According to ML-r2SCAN+rVV10 with HSE06 band edges, a Cu(001) coating on ThO<sub>2</sub>(110) has a Schottky barrier Φ<sub>n</sub> of 3.01 eV.
At the ML-r2SCAN+rVV10 with HSE06 band edges level, a Hf(0001) coating on ZrSiO<sub>4</sub>(101) shows a Schottky barrier Φ<sub>n</sub> of 1.84 eV.
At the ML-r2SCAN+rVV10 with HSE06 band edges level, a V(110) coating on CdF<sub>2</sub>(110) shows a Schottky barrier Φ<sub>n</sub> of -0.07 eV.
According to ML-r2SCAN+rVV10 with HSE06 band edges, an Ir(001) coating on ZnTiO<sub>3</sub>(0001) has a Schottky barrier Φ<sub>n</sub> of 2.30 eV.
According to ML-r2SCAN+rVV10 with HSE06 band edges, a Pd(111) coating on α-silicon nitride-type Si<sub>3</sub>N<sub>4</sub>(0001) has a Schottky barrier Φ<sub>n</sub> of 4.38 eV.
At the ML-r2SCAN+rVV10 with HSE06 band edges level, Cu(111) on Ca-ended CaSnO3(010) (orthorhombic perovskite structure) shows a Schottky barrier Φ<sub>n</sub> of 0.78 eV.
According to ML-r2SCAN+rVV10 with HSE06 band edges, a CuZn(110) coating on ZrSiO<sub>4</sub>(101) has a Schottky barrier Φ<sub>n</sub> of 2.75 eV.
According to ML-r2SCAN+rVV10 with HSE06 band edges, an Al(111) coating on La-terminated La<sub>2</sub>SiO<sub>5</sub>(010) has a Schottky barrier Φ<sub>n</sub> of 1.71 eV.
According to ML-r2SCAN+rVV10 with HSE06 band edges, an Os(0001) coating on Y<sub>2</sub>Si<sub>2</sub>O<sub>7</sub>(111) has a Schottky barrier Φ<sub>n</sub> of 2.67 eV.
At the ML-r2SCAN+rVV10 with HSE06 band edges level, a CuAu(101) coating on ThO<sub>2</sub>(111) shows a Schottky barrier Φ<sub>n</sub> of 2.87 eV.
According to ML-r2SCAN+rVV10 with HSE06 band edges, a Sn(100) coating on SrSnO<sub>3</sub>(001) has a Schottky barrier Φ<sub>n</sub> of 0.21 eV.
At the ML-r2SCAN+rVV10 with HSE06 band edges level, a TiAl(101) coating on KBr(110) shows a Schottky barrier Φ<sub>n</sub> of 1.38 eV.